Surrogate-model predictions

According to surrogate r2SCAN+rVV10, rhombohedral LiPb (01-12) on tetragonal SnO2 (110) (remark: this method failed a lab check: work of separation) has an interfacial work of separation of 1.57 J/m^2.

According to surrogate r2SCAN+rVV10, F-43m SiC(110) on Fm-3m Xe(111) has an interfacial work of separation of 0.25 J/m^2.

According to surrogate r2SCAN+rVV10, trigonal TiSe2 (0001) on hexagonal Li3P (0001) (remark: this method failed a lab check: work of separation) has an interfacial work of separation of 0.63 J/m^2.

According to surrogate r2SCAN+rVV10, trigonal Ta2C (0001) on tetragonal La2O2Te (101) (remark: this method failed a lab check: work of separation) has an interfacial work of separation of 0.81 J/m^2.

According to surrogate r2SCAN+rVV10, cubic SrF2 (111) on trigonal Ge2Sb2Te5 (0001) has an interfacial work of separation of 0.28 J/m^2.

At the surrogate r2SCAN+rVV10 level, rhombohedral NiS (11-20) on tetragonal Pd4S (110) shows an interfacial work of separation of 2.28 J/m^2.

According to surrogate r2SCAN+rVV10, rhombohedral NiS (11-20) on tetragonal CoPt (001) has an interfacial work of separation of 3.13 J/m^2.

At the surrogate r2SCAN+rVV10 level, I4/mmm WSi2(001) on Immm Nb3B4(101) shows an interfacial work of separation of 4.06 J/m^2.